Estimates, from a fitted model

ML-estimated band gap [eV]
AgHoMgTe<sub>3</sub> | 1.4
Sn<sub>2</sub>FeO<sub>1.3</sub>Se<sub>0.7</sub>I<sub>3</sub> | 1.6
LiAlS<sub>2</sub> (I4/mcm) | 4.7
Lu0.42La0.58VO4 | 3.4
Al<sub>0.63</sub>Cd<sub>0.37</sub>Sb<sub>0.45</sub>Te<sub>0.55</sub> | 1.9
Ga0.26Sb0.74Te | 0.49
In<sub>6</sub>IrO<sub>12</sub> | 1.5
Rb<sub>2</sub>MnI<sub>6</sub> | 1.8
PrEr<sub>3</sub>S<sub>6</sub> (P2<sub>1</sub>/m) | 2.3
O3PdSr | 1.4
Li<sub>6</sub>NbVS<sub>8</sub> | 2.2
Na2CdSnSe4 | 2.1
Gd<sub>9</sub>Co<sub>2</sub>C<sub>6</sub>O<sub>24</sub>F<sub>9</sub> | 4.2
La2CdSe4 | 1.9
Y<sub>2</sub>Se<sub>3</sub> | 2.2
LuAl<sub>3</sub>Ag<sub>6</sub>Te<sub>9</sub> | 1.3
Si<sub>0.0182</sub>H<sub>0.0078</sub>Ge<sub>0.966</sub>Al<sub>0.008</sub> | 0.71
AgGa<sub>0.95</sub>In<sub>0.05</sub>Se<sub>2</sub> | 1.7
Br<sub>6</sub>Cs<sub>2</sub>Pb (P2<sub>1</sub>/c) | 2.3
Gd<sub>2</sub>Ti<sub>4</sub>NiO<sub>12</sub> | 2.8
SeO | 3.1
ErCuB5O10 | 3.5
EuCuSbSe<sub>3</sub> | 1.3
ZnGa<sub>2</sub>S<sub>2</sub>O<sub>2</sub> | 3.6
F<sub>3</sub>Ge | 5.7
Co<sub>0.8</sub>Zn<sub>0.2</sub>TiS<sub>3</sub> | 0.46
Ca<sub>2</sub>Sc<sub>6</sub>Ti<sub>6</sub>O<sub>23</sub> | 3.6
LiCoSbO<sub>4</sub> | 2.8
BaCaGeTe<sub>4</sub> | 1.1
CdGdAg<sub>0.4</sub>Li<sub>0.6</sub>Se<sub>3</sub> | 2.0
BaH<sub>2</sub>O<sub>4</sub> | 4.3
Cd<sub>4</sub>HgTe<sub>4.9</sub>Se<sub>0.1</sub> | 0.8